However they are worded, all statements below give machine-learned estimates of the named method's results, not calculations or measurements. Some random noise has been added.

ML-predicted r2SCAN+rVV10 puts the work of separation for Rh(001) on In2O3(110) (bixbyite structure) with 5.5 atoms/nm² of F between them (remark: this method failed a lab check: a work of adhesion's change between two substrates) at 1.60 J/m2.
For a system consisting of the Hf interstitial at the interface between HfGe2 (C49) and Si(001) (remark: an idealized interface), the ML-predicted r2SCAN segregation energy (final minus initial energy as the dopant leaves the semiconductor interior for the best interface site) is about -2.17 eV.
Using ML-predicted HSE06, we find that the pairing energy (isolated neutral defects minus neutral pair, positive if bound) for an extra Ru atom between lattice sites immediately neighbouring As at a site normally held by F in CaF2 (Fm-3m) is 5.5 eV.
When one N atom in an interstitial position in the interfacial region of Pt3Pb (relaxed from COD 1523554)/Si(001) (remark: an idealized interface) is treated with ML-predicted r2SCAN, the interfacial segregation energy is -2.3 eV.
The ML-predicted r2SCAN+rVV10 work of separation (relaxed, with the impurity staying on whichever surface gives the lower energy) for Bi(0001) on Sc-ended aluminium diboride-type ScB2(0001) with Si at a coverage of 0.86 ML trapped beneath the film (remark: this method has passed no lab check, and failed one on pairs that react) is 1.3 J/m².
The value we adopt for the ML-predicted r2SCAN segregation energy (minimum dopant energy over interface sites minus its energy within the semiconductor) of the NbIr/Si(110) heterointerface hosting one Na atom in an interstitial position (remark: an idealized interface) is -2.2 eV.
The ML-predicted HSE06 result for the neutral-pair binding energy (positive when the pair is more stable than its separate neutral parts) of the Si_O substitutional defect in the first coordination shell of H at a site normally held by O in rutile TiO2 is -0.9 eV.
In the ML-predicted HSE06 description of CdTe with a vacancy left by a missing Cd atom sitting right next to one Zr atom in an interstitial position (remark: all defects neutral), the pair binding energy is 3.4 eV.
The table lists the ML-predicted r2SCAN interfacial dopant segregation energy for the Sc2Pt (relaxed from COD 2106085)/Si(111) interface with Mg occupying one Si site (remark: an idealized interface) as -1.14 eV.
Question: For an interstitial W atom immediately neighbouring Mo substituting for Ti in tetragonal SrTiO3, what is the pair dissociation energy (energy needed to split the neutral pair into isolated neutral defects) in ML-predicted HSE06? Answer: 2.7 eV.
Method: ML-predicted HSE06; property: interstitial detachment energy (cost of moving the added interstitial far from the cluster, all species neutral); structure: a single S interstitial held at a dopant-vacancy complex of composition SiV in Ge (Fd-3m); value: 3.59 eV.
For a system consisting of monolayer MoS2 containing an added Pd atom on top of the layer and an added Ta atom on top of the layer as nearest neighbours, the ML-predicted HSE06 binding energy (drop in energy from two distant neutral defects to one neutral pair) is 0.3 eV.
What does ML-predicted HSE06 give for the pairing energy (isolated neutral defects minus neutral pair, positive if bound) of a defect pair in SiGe, ordered as zinc blende (the real alloy is random) with a single B atom replacing Si next to an extra Ta atom between lattice sites? 1.77 eV.
For the Zn interstitial as a nearest neighbour of Br occupying one O site in quartz-type GeO2, the ML-predicted HSE06 pair stabilization energy (energy saved by combining two neutral defects into a neutral complex) is -0.1 eV.
The predicted segregation energy (energy change on moving the dopant from inside the semiconductor to its most stable interface site) for an extra Ag atom between lattice sites sitting between the Be (hcp) film and the Si(110) surface (remark: an idealized interface), using ML-predicted r2SCAN, is -1.7 eV.
The table lists the ML-predicted r2SCAN+rVV10 relaxed work of separation (impurity left on the energetically preferred surface) for a layer of Rh(111) on a substrate of OsO2(101) (rutile structure) with Ti at 2/3 monolayer coverage sandwiched between them (remark: this method has passed no lab check, and failed one on pairs that react) as about 4.86 J/m².
With the ML-predicted r2SCAN functional, the bulk-to-interface segregation energy for an extra Au atom between lattice sites located at the Ge(110)/Zr3Si2 boundary (remark: an idealized interface) works out to -2.0 eV.
Modelling the Mn_i defect at the buried interface of Cu3Se2 (relaxed from COD 9009856)-covered Si(001) (remark: an idealized interface) with ML-predicted r2SCAN, one finds that the solute segregation energy (energy with the dopant at its preferred interface site less that with it in the semiconductor) is -0.9 eV.
